Be2Fe14Si2O21 [Pbam] was studied in ML-r²SCAN+U+rVV10 (remark: without LO-TO splitting), where its highest Γ-point phonon frequency equals 932 1/cm.

CoSnSbSe3 [Pnma] was studied in ML-r²SCAN+rVV10 (remark: without LO-TO splitting), where its highest Γ-point phonon frequency equals 255 1/cm.

Within ML-DFT-r2SCAN, B2 O5 Sr1 Zn1 [No. 5] (remark: without LO-TO splitting) is found to have a highest Γ-point phonon frequency of 1404 1/cm.

Ca2ZrCu2Ru2S9 [C2/m] was studied in ML-DFT-r2SCAN (remark: without LO-TO splitting), where its highest Γ-point phonon frequency equals 394 1/cm.